Estimated by a model fitted to DFT

We ran ML-estimated r2SCAN+rVV10 on hexagonal Zr2InN(0001) on tetragonal TaTe4(100) and found that its ideal work of separation is 2.22 J m⁻².
We ran ML-estimated r2SCAN+rVV10 on tetragonal Hf2Si(211) on hexagonal Ti2GaC(0001) and found that its ideal work of separation is 4.12 J m⁻².
We ran ML-estimated r2SCAN+rVV10 on trigonal NiTe2(0001) on cubic ZrRh3(110) and found that its ideal work of separation is 2.57 J m⁻².
When cubic TmTl(110) on hexagonal La(0001) is calculated with ML-estimated r2SCAN+rVV10, the ideal work of separation is 1.85 J m⁻².
We ran ML-estimated r2SCAN+rVV10 on Pmmn Ag3Sn(001) on Im-3m Cr(100) and found that its ideal work of separation is 2.47 J m⁻².
When Pm-3m AuZn(110) on R-3 Ba2BiSbO6(11-20) is calculated with ML-estimated r2SCAN+rVV10 (remark: this method failed a lab check: work of separation), the ideal work of separation is 1.14 J m⁻².
We ran ML-estimated r2SCAN+rVV10 on tetragonal K2PdCl4(100) on tetragonal BaS3(101) and found that its ideal work of separation is 0.46 J m⁻².
We ran ML-estimated r2SCAN+rVV10 on hexagonal Zr(0001) on W(100) (Im-3m) and found that its ideal work of separation is 5.41 J m⁻².
We ran ML-estimated r2SCAN+rVV10 on tetragonal FePt(001) on orthorhombic Ni2Si(001) and found that its ideal work of separation is 4.31 J m⁻².
We ran ML-estimated r2SCAN+rVV10 on SiC(110) (F-43m) on hexagonal InN(10-10) and found that its ideal work of separation is 2.36 J m⁻².
We ran ML-estimated r2SCAN+rVV10 on hexagonal TiB2(0001) on cubic Al(111) and found that its ideal work of separation is 4.08 J m⁻².
When the Fe(110)/baddeleyite-type ZrO2(111) interface is calculated with ML-estimated r2SCAN+rVV10 (remark: this method failed a lab check: a work of adhesion's change between two substrates), the ideal work of separation is 1.51 J m⁻².